# Machine-learning estimates for materials that may not exist (not first-principles results)

1. RbCuZrTe2S in Amm2: ML-r²SCAN+rVV10 imaginary relative permittivity (2nk) at 633 nm 7.9
2. Sc4Pd2Zn5 in P2/m: ML-DFT-r2SCAN imaginary relative permittivity (2nk) at 633 nm 12.7
3. Rh2AsS3 in Cmc2_1: ML-DFT-r2SCAN imaginary relative permittivity (2nk) at 633 nm 12.2
4. Ca3Cu2 in P4/mmm: ML-DFT-r2SCAN imaginary relative permittivity (2nk) at 633 nm 6.4
5. Mg3MnIr2 in P4/mmm: ML-DFT-r2SCAN imaginary relative permittivity (2nk) at 633 nm 21.3
6. NbCuZnPd in Pmmm: ML-DFT-r2SCAN imaginary relative permittivity (2nk) at 633 nm 17.3
7. ZrSnTe4 in P2/m: ML-r²SCAN+rVV10 imaginary relative permittivity (2nk) at 633 nm 11.0
8. Ca2ZrOs2 in I4/mmm: ML-DFT-r2SCAN imaginary relative permittivity (2nk) at 633 nm 15.9